Estimated by a model fitted to DFT

compound  symmetry  system  method  result
orthorhombic Si2N2O  -  C on O's site next to Re on Si's site  ML-HSE06  equilibrium binding energy at mid-gap 2.23 eV
hexagonal BN  -  Sr on the B site beside a Si_N substitution  estimated HSE06  complex binding energy for total charge +4 4.87 eV
cassiterite (SnO2)  -  Al on Sn's site next to interstitial Fe  surrogate HSE06  binding energy, neutral complex from neutral partners 2.94 eV
hexagonal La2O3  -  Al_La-B_La complex  estimated HSE06  neutral-state association energy 0.35 eV
wurtzite AlN  P63mc  complex of a Be_i interstitial and interstitial C  ML-HSE06  stabilization energy of the pair in Be_i(+2) + C_i(-2) → Be_i–C_i(0) 4.52 eV
α-Al2O3  R-3c  Ge in place of one Al atom paired with an extra, interstitial Li atom  surrogate HSE06  binding energy (positive if they attract) (Ge_Al(-1) + Li_i(+1) → Ge_Al–Li_i(0)) 0.87 eV
wurtzite GaN  P63mc  interstitial F next to interstitial N  ML-predicted HSE06  binding energy for F_i(-1) + N_i(-1) → F_i–N_i(-2) 0.16 eV
HfSiO4  I41/amd  1NN complex of a single Mg atom replacing Si with Zn substituting for Si  ML-HSE06  complex binding energy for total charge -3 -0.24 eV
CaF2  Fm-3m  one Cd atom in place of a host Ca atom and an extra Co atom between lattice sites side by side  ML-HSE06  binding energy (positive if they attract) (Fermi level at the conduction band's bottom) 0.06 eV
bixbyite Sc2O3  -  substitutional N on the O site paired with one Fe atom in an interstitial position at nearest-neighbour distance  surrogate HSE06  binding energy (positive if they attract) (N_O(-1) + Fe_i(0) → N_O–Fe_i(-1)) 0.34 eV
m-HfO2  -  Nb_Hf-Se_O pair  ML-HSE06  energy lowering upon pairing, Nb_Hf(+1) + Se_O(+2) → Nb_Hf–Se_O(+3) -0.22 eV
B3 AlAs  -  interstitial nitrogen beside substitutional hafnium on the aluminum sublattice  ML-predicted HSE06  binding energy of the complex formed via Hf_Al(+1) + N_i(-1) → Hf_Al–N_i(0) 1 eV
silicon  -  Pd occupying one Si site paired with an interstitial Mn atom at nearest-neighbour distance  estimated HSE06  charge-neutral pair binding energy 1.56 eV
β-Ga2O3  C2/m  complex of a lithium interstitial and a manganese interstitial  ML-HSE06  binding energy of the +2 complex -0.17 eV
α-quartz SiO2  P3221  Li on the Si sublattice directly beside the As-on-Si substitution  ML-HSE06  neutral complex dissociation energy 4.37 eV
4H-SiC  -  Si-site Cl neighboring Si-site vanadium  estimated HSE06  association energy for Cl_Si^{2+} + vanadium_Si^{1+} -> (Cl_Si-vanadium_Si)^{3+} (energy released on pairing) 0.02 eV
InGaZnO4  P2/m  Mg on Ga's site next to interstitial H, an ordered alloy  estimated HSE06  complex binding energy with E_F at the valence band's top 0.23 eV
zinc-blende SiGe  F-43m  interstitial Li next to one F atom in place of a host Ge atom, an ordered alloy  surrogate HSE06  binding energy (attraction positive) for F_Ge(-1) + Li_i(+1) + 2 e⁻ → F_Ge–Li_i(-2) 1.39 eV
wurtzite ZnO  -  interstitial lithium beside germanium in place of one zinc atom  surrogate HSE06  association energy for Ge_Zn(+2) + Li_i(+1) → Ge_Zn–Li_i(+3) -0.97 eV
2H-MoS2  P63/mmc  As_S-V_S pair  estimated HSE06  binding energy (positive if they attract) (between neutral defects) 0.4 eV
cuprite Cu2O  -  complex of the Li-on-Cu substitution and K substituting for Cu at nearest-neighbour separation  ML-predicted HSE06  charge-conserving binding energy for K_Cu(0) + Li_Cu(0) → K_Cu–Li_Cu(0) 0.12 eV
sphalerite (ZnS)  -  complex of P occupying one Zn site and the Re_Zn substitutional defect at nearest-neighbour separation  surrogate HSE06  energy lowering upon pairing, P_Zn(+1) + Re_Zn(+1) → P_Zn–Re_Zn(+2) -0.15 eV
diamond-cubic Ge  -  nearest-neighbor pair of a Zn atom occupying a Ge site and a S atom occupying a Ge site  ML-estimated HSE06  E_B (neutral) 2.47 eV
Hf0.5Zr0.5O2 in hafnia's polar orthorhombic form, with Hf and Zr in alternate (001) planes  -  nearest-neighbor pair of substitutional F on the O sublattice and Ca substituting for Hf  ML-predicted HSE06  binding energy of the pair in charge state -3 0.3 eV
quartz-type GeO2  -  complex of a barium atom occupying a germanium site and tungsten substituting for germanium  estimated HSE06  binding energy of the pair in charge state +3 -0.07 eV
monoclinic ZrO2  -  Hf on Zr's site next to interstitial Li  ML-estimated HSE06  binding energy of the complex formed via Hf_Zr(0) + Li_i(+1) → Hf_Zr–Li_i(+1) 0.01 eV
tetragonal SrTiO3  -  Na_Sr-Li_i complex  surrogate HSE06  fixed-charge binding energy for Na_Sr(-1) + Li_i(+1) → Na_Sr–Li_i(0) 0.11 eV
rock-salt MgO  -  Li on Mg's site next to interstitial Mn  surrogate HSE06  energy released by the reaction Li_Mg(-1) + Mn_i(+3) → Li_Mg–Mn_i(+2) 2.03 eV
bixbyite In2O3  -  single Cu interstitial next to a vacancy left by a missing In atom  ML-predicted HSE06  neutral binding energy 3.83 eV
rhombohedral LaAlO3  -  first-neighbour pair formed by Ti at a site normally held by La and a single Mo atom replacing La  surrogate HSE06  binding energy (positive if they attract) (Mo_La(+2) + Ti_La(+1) → Mo_La–Ti_La(+3)) 0.14 eV
cubic InP  F-43m  nearest-neighbor pair of substitutional W on the In sublattice and a Sc atom occupying an In site  estimated HSE06  binding energy (positive if they attract) (Sc_In(0) + W_In(+1) → Sc_In–W_In(+1)) 0.06 eV
diamond  -  nearest-neighbour configuration of Sc on the C sublattice and P at a site normally held by C  ML-predicted HSE06  binding energy for P_C(+1) + Sc_C(+1) → P_C–Sc_C(+2) -0.35 eV